Surrogate-model predictions

gallium mononitride, As–H defect pair (As_Ga–H_i) / surrogate HSE06 / association energy (neutral pair from neutral constituents, positive means attraction) 1.49 eV
zincblende zinc monosulfide, Se hopping between interstitial positions, q = +1 / estimated r2SCAN / migration barrier 0.76 eV
zinc telluride, Pt hopping between interstitial positions, q = 0 / ML-r2SCAN / migration barrier 0.62 eV
elemental silicon, Ge–Ta defect pair (Ge_Si–Ta_Si) / ML-predicted HSE06 / association energy (neutral pair from neutral constituents, positive means attraction) 0.05 eV
rutile titanium(IV) oxide, Pt hopping between interstitial positions, q = 0 / ML-HSE06 / migration barrier 1.11 eV
gallium monoarsenide, Re–Cr defect pair (Re_Ga–Cr_i) / ML-predicted HSE06 (remark: shallow levels aren't counted) / E(2+/1+) - E_VBM 0.31 eV
hexagonal La2O3 [P-3m1], Al on La's site next to interstitial K / ML-estimated HSE06 / association energy ((Al_La-K_i)¹⁺ from Al_La⁰ + K_i¹⁺, positive means attraction) 0.52 eV
monoclinic hafnium(IV) oxide, Ti–Fe defect pair (Ti_Hf–Fe_i) / surrogate HSE06 (remark: shallow levels aren't counted) / E_CBM - E(3+/2+) 3.92 eV